These calculated values have been blurred a little, so none is exact.

System: a Σ5(210) CSL boundary in Co decorated with F at interstice no. 1; functional: approximate r2SCAN (Ansatz); ΔE_seg per defect: -0.87 eV.
For reference, the approximate DFT-r2SCAN ΔE_seg per defect for a Σ5(310) grain boundary in Ir with substitutional S at the loose site is -2.0 eV.
The approximate r2SCAN (Ansatz, on a learned potential's structure, mesh ang: 32) data give the ΔE_seg per defect for a (10-12) grain boundary in Ru with C in hole 3 as about -0.16 eV.
The ΔE_seg per defect that approximate r2SCAN (Ansatz, on a learned potential's structure, mesh ang: 32) assigns to a (11-22) grain boundary in Ru with C at interstitial sites 2 and 3 is about -0.5 eV.
The ΔE_seg per defect that approximate r2SCAN (Ansatz, on a learned potential's structure, cutoff ev: 650, mesh ang: 32) assigns to the O-decorated (10-11) grain boundary of Ru (interstitial site no. 3) is -0.88 eV.
The approximate LDA (VASP, on a learned potential's structure) ΔE_seg per defect for a Σ9(114) molybdenum grain boundary with oxygen in interstice 1 and with carbon both in interstice 2 and substituted at the tight site is -2.15 eV.
Within the approximate r2SCAN (VASP, on a learned potential's structure, coarse mesh) approximation, the ΔE_seg per defect for the Σ17(530) Cu GB with O_i at site 1 takes the value -1.51 eV.
The approximate LDA (VASP, on a learned potential's structure, mesh ang: 32) number for the ΔE_seg per defect of Rh Σ3(111) GB + Cl (interstitial, site 1) is about -2.31 eV.
The table lists the approximate r2SCAN (VASP, on a learned potential's structure, mesh ang: 32) ΔE_seg per defect for a Σ11(113) iridium grain boundary with phosphorus replacing the host atom at the tight site and hydrogen occupying interstices 1 and 2 as about -0.34 eV.
Approximate LDA (VASP, on a learned potential's structure) puts the ΔE_seg per defect for a (11-22) grain boundary in Ru with S at interstitial site 2 and a vacancy at the expanded site at -1.9 eV.
The ΔE_seg per defect that approximate DFT-r2SCAN assigns to a Σ27(115) grain boundary in Cu with C in hole 1, in a 2-fold cell is -0.87 eV.
At the approximate DFT-r2SCAN level, the ΔE_seg per defect for a Σ11(113) grain boundary in Ir with P in hole 1 and H for its tight atom is about -0.9 eV.
Entry for the second configuration of the Ir Σ27(115) GB with substitutional H at the compressed site: approximate r2SCAN (Ansatz, on a learned potential's structure, mesh ang: 32, spin orbit: True) ΔE_seg per defect = -0.63 eV.
Approximate r2SCAN (VASP, on a learned potential's structure, cutoff ev: 450, mesh ang: 32) | a Σ3(112) twin boundary in copper with carbon atoms occupying interstitial positions 1 and 2 | ΔE_seg per defect | about -0.1 eV
For a Σ5(100) twist grain boundary in W with C at interstitial site 2, the approximate r2SCAN (Ansatz, on a learned potential's structure, mesh ang: 32) ΔE_seg per defect is -3.8 eV.
